Estimates, from a fitted model

For each compound: ML-estimated volume per atom [Å^3]; ML-estimated Young's modulus [GPa]; ML-estimated formation enthalpy [eV atom⁻¹]; ML-estimated thermal conductivity [W/(m K)]
V7H3BrFNO3 is 10.64, 150, -1.5, 2.63
LiZr3InAg2O12 is 12.26, 160, -2.3, 2.17
C6H5O2NSBr2 is 13.33, 14, -0.19, 1.52
Pr2Ta2PbO9 is 14.04, 170, -3.1, 1.27
Sc7SiO10 is 11.84, 220, -3.8, 5.8
AgYF6 is 14.55, 42, -2.7, 1.79
Dy3Mn3Ga1.2Al0.8Si is 19.74, 130, -0.54, 2.24
Na2CuH4Cl4O2 is 15.20, 26, -1.3, 1.32
Ag2CrPO11 is 15.93, 28, -0.9, 2.63
P2_12_12_1 NaSrNiAsO5 is 12.78, 110, -2.1, 2.33
WH2Ba2NO3 is 15.27, 68, -1.9, 1.86
Ba5DyMg2Sn3 is 36.1, 43, -0.60, 0.63
Ni3H2O2F4 is 9.74, 100, -1.8, 4.11
Ca8Fe3Bi7O8 is 20.3, 76, -1.8, 5.2
BaSb2H4O8 is 11.42, 76, -1.7, 1.62
Li3Fe2B6ClO13 is 9.97, 130, -2.4, 5.9